# Predictions of a model fitted to DFT for known or invented materials (not calculations)

V3Sn(100) [Pm-3n]/TiO2(101) [P4_2/mnm] stack
functional: ML-r2SCAN+rVV10 with HSE06 band edges
remark: this method failed a lab check
hole barrier: 2.94 eV

Al(110) [Fm-3m]/Bi4Ge3O12(110) [I-43d] stack
functional: ML-r2SCAN+rVV10 with HSE06 band edges
remark: this method failed a lab check
hole barrier: 3.15 eV

I4/mcm CoSn2(101) on R-3m B6As(10-11)
functional: ML-r2SCAN+rVV10 with HSE06 band edges
remark: this method failed a lab check
hole barrier: 1.72 eV

P-3m1 Zr5Te6(11-20) on I-42d CuBSe2(110)
functional: ML-r2SCAN+rVV10 with HSE06 band edges
remark: this method failed a lab check
hole barrier: 1.04 eV

Cr3C2(101) [Pnma]/CdSe(110) [F-43m] stack
functional: ML-r2SCAN+rVV10 with HSE06 band edges
remark: this method failed a lab check
hole barrier: 1.72 eV

LiGa(110) [Fd-3m]/PbZrO3(011) [Pbam] stack
functional: ML-r2SCAN+rVV10 with HSE06 band edges
remark: this method failed a lab check
hole barrier: 2.87 eV

I41/amd Sn(100) on P-4m2 AlGaAs2(112) [zincblende (110)]
functional: ML-r2SCAN+rVV10 with HSE06 band edges
remark: this method failed a lab check
hole barrier: 0.68 eV

FeCo(110) [Pm-3m]/CaCd2P2(0001) [P-3m1] stack
functional: ML-r2SCAN+rVV10 with HSE06 band edges
remark: this method failed a lab check
hole barrier: 0.88 eV

Im-3m Cs(111) on P-3m1 SrZn2P2(0001)
functional: ML-r2SCAN+rVV10 with HSE06 band edges
remark: this method failed a lab check
hole barrier: 1.15 eV

ZrAl3(001) [I4/mmm]/C(100) [Fd-3m] stack
functional: ML-r2SCAN+rVV10 with HSE06 band edges
remark: this method failed a lab check
hole barrier: 1.10 eV

Im-3m W(110) on C2/c NdNbO4(010)
functional: ML-r2SCAN+rVV10 with HSE06 band edges
remark: this method failed a lab check; 4f levels left out
hole barrier: 4.33 eV

K(110) [Im-3m]/In4Sn3O12(01-1) [P-1] stack
functional: ML-r2SCAN+rVV10 with HSE06 band edges
remark: this method failed a lab check
hole barrier: 3.36 eV

Ti5Al2C3(0001) [R-3m]/Rh2O3(001) [Pbcn] stack
functional: ML-r2SCAN+rVV10 with HSE06 band edges
remark: this method failed a lab check
hole barrier: 1.52 eV

ScPt(111) [Pm-3m]/SrAl4O7(100) [C2/c] stack
functional: ML-r2SCAN+rVV10 with HSE06 band edges
remark: this method failed a lab check
hole barrier: 4.62 eV

Cr3C(010) [Pnma]/HfZrO4(101) [P-1] [baddeleyite (-101)] stack
functional: ML-r2SCAN+rVV10 with HSE06 band edges
remark: this method failed a lab check
hole barrier: 4.09 eV

Sr(0001) [P6_3/mmc]/ZnAs(001) [Pbca] stack
functional: ML-r2SCAN+rVV10 with HSE06 band edges
remark: this method failed a lab check
hole barrier: 0.49 eV

TaSi2(10-10) [P6_422]/GdNbO4(010) [C2/c] stack
functional: ML-r2SCAN+rVV10 with HSE06 band edges
remark: this method failed a lab check; 4f levels left out
hole barrier: 4.59 eV

MoP(10-11) [P-6m2]/MgPdF6(01-12) [R-3] stack
functional: ML-r2SCAN+rVV10 with HSE06 band edges
remark: this method failed a lab check
hole barrier: 3.44 eV

Sn(101) [I4_1/amd]/Th3N4(0001) [R-3m] stack
functional: ML-r2SCAN+rVV10 with HSE06 band edges
remark: this method failed a lab check
hole barrier: 1.40 eV

TiH2(112) [I4/mmm]/BaCu2O2(100) [I4_1/amd] stack
functional: ML-r2SCAN+rVV10 with HSE06 band edges
remark: this method failed a lab check
hole barrier: 2.12 eV

ZrTe3(001) [P2_1/m]/HfO2(100) [P4_2/nmc] stack
functional: ML-r2SCAN+rVV10 with HSE06 band edges
remark: this method failed a lab check
hole barrier: 1.81 eV

P63/m Ti3Se4(10-10) on R-3c LaAlO3(01-12)
functional: ML-r2SCAN+rVV10 with HSE06 band edges
remark: this method failed a lab check
hole barrier: 3.50 eV

P42/mnm MoO2(100) on Pmn21 Cu2ZnGeS4(010)
functional: ML-r2SCAN+rVV10 with HSE06 band edges
remark: this method failed a lab check
hole barrier: 0.47 eV

P42/mnm MoO2(100) on Fm-3m K2Te(111)
functional: ML-r2SCAN+rVV10 with HSE06 band edges
remark: this method failed a lab check
hole barrier: 0.33 eV

TiC(100) [Fm-3m]/ErAuSn(110) [F-43m] stack
functional: ML-r2SCAN+rVV10 with HSE06 band edges
remark: this method failed a lab check; 4f levels left out
hole barrier: -0.06 eV

NbAs(001) [I4_1md]/Cu2SiS3(010) [Cc] stack
functional: ML-r2SCAN+rVV10 with HSE06 band edges
remark: this method failed a lab check
hole barrier: 1.10 eV

Nb(110) [Im-3m]/RhF3(01-12) [R-3c] stack
functional: ML-r2SCAN+rVV10 with HSE06 band edges
remark: this method failed a lab check
hole barrier: 1.83 eV

Fm-3m Ag(111) on P-4m2 AlGaAs2(100) [zincblende (110)]
functional: ML-r2SCAN+rVV10 with HSE06 band edges
remark: this method failed a lab check
hole barrier: 0.74 eV

Fm-3m Rh(110) on P-3m1 La2O2S(0001)
functional: ML-r2SCAN+rVV10 with HSE06 band edges
remark: this method failed a lab check
hole barrier: 2.24 eV

NbRu(111) [P4/mmm]/ThO2(001) [P4_2/nmc] stack
functional: ML-r2SCAN+rVV10 with HSE06 band edges
remark: this method failed a lab check
hole barrier: 4.28 eV

P63/mmc Zr(10-11) on P4/nmm LaOF(001)
functional: ML-r2SCAN+rVV10 with HSE06 band edges
remark: this method failed a lab check
hole barrier: 4.31 eV

Pt(111) [Fm-3m]/InF3(01-12) [R-3c] stack
functional: ML-r2SCAN+rVV10 with HSE06 band edges
remark: this method failed a lab check
hole barrier: 4.64 eV